Crystal  Method  Remark  Result
interface of In₀.₅₆₂₅Ga₀.₄₃₇₅As₀.₅P₀.₅ with InₓGa₁₋ₓP (x = 0.5), pseudomorphic on AlP(001)  ML-HSE06 with spin–orbit coupling  this method failed a lab check  conduction band step from In₀.₅₆₂₅Ga₀.₄₃₇₅As₀.₅P₀.₅ to In₀.₅Ga₀.₅P 0.25 eV
interface of CdS with In₀.₅Al₀.₁₈₇₅Ga₀.₃₁₂₅As, pseudomorphic on GaSb(001)  ML-HSE06 with spin–orbit coupling  this method failed a lab check  conduction band step from CdS to In₀.₅Al₀.₁₈₇₅Ga₀.₃₁₂₅As -0.07 eV
GaAs0.6875Sb0.3125/In0.0625Al0.9375As on GaAs0.75P0.25(001)  ML-HSE06 with spin–orbit coupling  this method failed a lab check  conduction band step from GaAs₀.₆₈₇₅Sb₀.₃₁₂₅ to In₀.₀₆₂₅Al₀.₉₃₇₅As -0.10 eV
interface of Si₁₋ₓGeₓ (x = 0.40625) with Si₁₋ₓGeₓ (x = 0.25), pseudomorphic on ZnSe₀.₉₃₇₅Te₀.₀₆₂₅(110)  ML-HSE06 with spin–orbit coupling  this method failed a lab check  conduction band step from Si₀.₅₉₃₇₅Ge₀.₄₀₆₂₅ to Si₀.₇₅Ge₀.₂₅ -0.08 eV
interface of In₀.₅Al₀.₃₇₅Ga₀.₁₂₅As with In₀.₁₈₇₅Ga₀.₈₁₂₅As₀.₄₃₇₅P₀.₅₆₂₅, pseudomorphic on GaAs(110)  ML-HSE06 with spin–orbit coupling  this method failed a lab check  conduction band step from In₀.₅Al₀.₃₇₅Ga₀.₁₂₅As to In₀.₁₈₇₅Ga₀.₈₁₂₅As₀.₄₃₇₅P₀.₅₆₂₅ 0.12 eV
interface of Si₀.₂₁₈₇₅Ge₀.₆₅₆₂₅Sn₀.₁₂₅ with CdₓMg₁₋ₓS (x = 0.125), pseudomorphic on HgS(110)  ML-HSE06 with spin–orbit coupling  this method failed a lab check  conduction band step from Si₀.₂₁₈₇₅Ge₀.₆₅₆₂₅Sn₀.₁₂₅ to Cd₀.₁₂₅Mg₀.₈₇₅S 0.49 eV
interface of AlP₁₋ₓSbₓ (x = 0.9375) with InₓAl₁₋ₓAs (x = 0.625), pseudomorphic on ZnTe(001)  ML-HSE06 with spin–orbit coupling  this method failed a lab check  conduction band step from AlP₀.₀₆₂₅Sb₀.₉₃₇₅ to In₀.₆₂₅Al₀.₃₇₅As -0.87 eV
interface of InₓAl₁₋ₓSb (x = 0.0625) with AlₓGa₁₋ₓSb (x = 0.4375), pseudomorphic on InAs(001)  ML-HSE06 with spin–orbit coupling  this method failed a lab check  conduction band step from In₀.₀₆₂₅Al₀.₉₃₇₅Sb to Al₀.₄₃₇₅Ga₀.₅₆₂₅Sb -0.03 eV
interface of InAs with In₀.₇₅Ga₀.₂₅As₀.₃₁₂₅P₀.₆₈₇₅, pseudomorphic on InP(001)  ML-HSE06 with spin–orbit coupling  this method failed a lab check  conduction band step from InAs to In₀.₇₅Ga₀.₂₅As₀.₃₁₂₅P₀.₆₈₇₅ 0.38 eV
interface of ZnSe with Si₀.₇₈₁₂₅Ge₀.₁₈₇₅Sn₀.₀₃₁₂₅, pseudomorphic on AlAs(001)  ML-HSE06 with spin–orbit coupling  this method failed a lab check  conduction band step from ZnSe to Si₀.₇₈₁₂₅Ge₀.₁₈₇₅Sn₀.₀₃₁₂₅ -0.39 eV
interface of In₀.₁₂₅Ga₀.₈₇₅As₀.₆₈₇₅P₀.₃₁₂₅ with AlP, pseudomorphic on Ge(110)  ML-HSE06 with spin–orbit coupling  this method failed a lab check  conduction band step from In₀.₁₂₅Ga₀.₈₇₅As₀.₆₈₇₅P₀.₃₁₂₅ to AlP -0.21 eV
interface of In₀.₈₇₅Al₀.₁₂₅As₀.₀₆₂₅P₀.₉₃₇₅ with ZnₓCd₁₋ₓSe (x = 0.3125), pseudomorphic on InP(001)  ML-HSE06 with spin–orbit coupling  this method failed a lab check  conduction band step from In₀.₈₇₅Al₀.₁₂₅As₀.₀₆₂₅P₀.₉₃₇₅ to Zn₀.₃₁₂₅Cd₀.₆₈₇₅Se -0.31 eV
interface of AlₓGa₁₋ₓN (x = 0.125) with Mg₀.₃₇₅Cd₀.₀₆₂₅Zn₀.₅₆₂₅O, pseudomorphic on ZnO(10−10)  ML-HSE06 with spin–orbit coupling  this method failed a lab check  conduction band step from Al₀.₁₂₅Ga₀.₈₇₅N to Mg₀.₃₇₅Cd₀.₀₆₂₅Zn₀.₅₆₂₅O -0.13 eV
interface of In₀.₄₃₇₅Ga₀.₅₆₂₅As₀.₁₈₇₅P₀.₈₁₂₅ with In₀.₀₆₂₅Al₀.₈₇₅Ga₀.₀₆₂₅P, pseudomorphic on InP(001)  ML-HSE06 with spin–orbit coupling  this method failed a lab check  conduction band step from In₀.₄₃₇₅Ga₀.₅₆₂₅As₀.₁₈₇₅P₀.₈₁₂₅ to In₀.₀₆₂₅Al₀.₈₇₅Ga₀.₀₆₂₅P -0.07 eV
interface of ZnS with GaAs₁₋ₓPₓ (x = 0.6875), pseudomorphic on GaAs(001)  ML-HSE06 with spin–orbit coupling  this method failed a lab check  conduction band step from ZnS to GaAs₀.₃₁₂₅P₀.₆₈₇₅ 0.04 eV
interface of In₀.₄₃₇₅Al₀.₅Ga₀.₀₆₂₅P with GaAs, pseudomorphic on GaP(001)  ML-HSE06 with spin–orbit coupling  this method failed a lab check  conduction band step from In₀.₄₃₇₅Al₀.₅Ga₀.₀₆₂₅P to GaAs 0.32 eV